# Predictions of a model fitted to DFT for known or invented materials (not first-principles results)

We ran ML-r2SCAN with hybrid band edges on indium phosphide covered by Zr$_{0.6}$Si$_{0.4}$O$_{2}$ (remark: a learned potential made the glass; this method failed a lab check) and found that its conduction band offset ΔE$_{c}$ (positive if lower in InP) is 2.8 eV.
When tetragonal ordered MgFe$_{2}$Ni$_{3}$Sn$_{1.5}$Ge$_{1.5}$ (I$\bar{4}$m2, #119) is calculated with ML-r2SCAN+rVV10, the bulk modulus K is 128 GPa.
When Ca2Ni5Si8O22(OH)2 (Pnma) is calculated with ML-r²SCAN, the conduction-band effective mass is 9 m_e.
When triclinic Cr$_{12}$Sb$_{7}$ (chromium antimonide) (P$\bar{1}$, #2) is calculated with ML-r²SCAN, the bulk modulus K is 61 GPa.
When the magnesium–sulfur anti-site defect pair in monoclinic MgB$_{2}$S$_{4}$ (P2$_{1}$/c, #14) (charge: 0) is calculated with ML-r2SCAN+rVV10, the ΔE for site exchange of a nearby atom pair is 6.1 eV.
We ran ML-r2SCAN with HSE06 band edges on the VPd$_{3}$/silicon(110) contact, with S segregation (remark: this method failed a lab check) and found that its Schottky barrier height for electrons is 0.5 eV.
We ran ML-r²SCAN on the (001) orthorhombic Nb-Ir compound NbIr surface (Pmma, #51) and found that its work function is 4.6 eV.
We ran ML-r2SCAN+rVV10 on a platinum(001)/FeB-type zirconium monosilicide (210) stack (remark: this method failed a lab check) and found that its work of separation (WoS) is 4.9 J m⁻².
We ran ML-r²SCAN on amorphous Al$_{0.4}$Si$_{0.38}$Ta$_{0.22}$O$_{1.91}$ (remark: a learned potential made the glass) and found that its formation energy per atom (ΔE$_{f}$) is -3.0 eV per atom.
We ran ML-r²SCAN on monoclinic Hf$_{6}$Ti$_{2}$SnO$_{18}$ (hafnium titanium tin oxide) (P2$_{1}$/c, #14) and found that its predicted energy gap is 3.4 eV.
When orthorhombic InTa(P$_{2}$O$_{7}$)$_{2}$ (Pna2$_{1}$, #33) is calculated with ML-r²SCAN, the high-frequency dielectric constant ε$_{∞}$ (r2SCAN) is 2.8.
We ran ML-r²SCAN on monoclinic Mg$_{2}$HfSnN$_{4}$ (magnesium hafnium tin nitride) (P2/m, #10) and found that its bulk modulus K is 186 GPa.
We ran ML-HSE06 on monoclinic Sr$_{13}$H$_{17}$NO (P2$_{1}$, #4) and found that its predicted energy gap is 2.1 eV.
When magnesium(10$\bar{1}$1) on magnesium germanium nitride (100) is calculated with ML-r2SCAN+rVV10 with HSE06 band edges (remark: this method failed a lab check), the Schottky barrier height for electrons is 1.8 eV.
When amorphous As$_{18}$Ge$_{34}$S$_{48}$ is calculated with ML-r2SCAN+rVV10 (remark: a learned potential made the glass), the formation energy per atom (E$_{form}$) is -0.1 eV per atom.
When the (100) orthorhombic ErNSi surface (Pmmn, #59) is calculated with ML-RPBE, the ΔE_S (RPBE) is -2.0 eV.